Surrogate-model predictions

ML-predicted r²SCAN+rVV10 gives rhombohedral MoB₂(01-12) on an orthorhombic Bi₂S₃(100) substrate (remark: this method failed a lab check: work of separation) an ideal work of separation (W_sep) of 1.24 J/m². ML-predicted r²SCAN+rVV10 predicts that rhombohedral Sb(0001) on a cubic SiGe(110) substrate (remark: this method failed a lab check: work of separation) has an ideal work of separation (W_sep) of 0.86 J/m². ML-predicted r²SCAN+rVV10 predicts that β-WP₂(010) on a rhombohedral Ni₃Se₂(10-11) substrate has an ideal work of separation (W_sep) of 1.04 J/m². ML-predicted r²SCAN+rVV10 gives cubic TiRu(100) on a rhombohedral KPrS₂(10-14) substrate (remark: this method failed a lab check: work of separation) an ideal work of separation (W_sep) of 1.76 J/m².